Surrogate-model predictions for possibly hypothetical materials (not first-principles results):

Sc2InZnO in No. 123
functional: ML-DFT (r2SCAN)
incompressibility: 102 GPa

interface of GaAsSb (37.5% Sb) with Al0.5Ga0.5As0.5625Sb0.4375 (substrate: GaSb(001))
functional: ML-HSE06+SOC
remark: this method failed a lab check
electron barrier from the first layer into the second layer: 0.56 eV

Mn5Mo3Ir10Ru2 in P4/mmm
functional: ML-DFT (r2SCAN)
ħω_p: 4.27 eV

CoSi2 (111)/SrZnF4 (001) interface
functional: ML-r2SCAN+rVV10
remark: this method failed a lab check
ideal work of separation (W_sep): 0.77 J m⁻²

non-crystalline Ge–Se–S (7 at.% Ge, 51 at.% Se and 42 at.% S)
functional: ML-r2SCAN+rVV10
remark: a learned potential made the glass
mass density (ρ): 3.31 g cm⁻³

La6TcNi2Ir3Pt in Pm-3m
functional: ML-DFT (r2SCAN)
E_form: -0.48 eV atom⁻¹

non-crystalline Sc0.39Ta0.29Si0.27La0.05Ox
functional: ML-DFT (r2SCAN)
remark: a learned potential made the glass
predicted band gap including tail states: 3.98 eV

ML PbI2 contacted by Ta (110)
functional: ML-r2SCAN+rVV10
unrelaxed work of separation W_sep: 2.30 J m⁻²

RbNaY2O4 in No. 187
functional: ML-GW (G0W0@r2SCAN)
predicted bandgap energy: 6.23 eV

interface of Ge with InAlAs (25% In) (substrate: In0.375Al0.625As(001))
functional: ML-HSE06+SOC
remark: this method failed a lab check
hole barrier from the first layer into the second layer: 1.05 eV

amorphous Si40Ca37B18Y5 oxide
functional: ML-r2SCAN+rVV10
remark: a learned potential made the glass
mass density (ρ): 2.80 g cm⁻³

Sr7V3O2 in Cmmm, (010) surface
functional: ML-RPBE
DFT (RPBE) adsorption energy for H*: -0.65 eV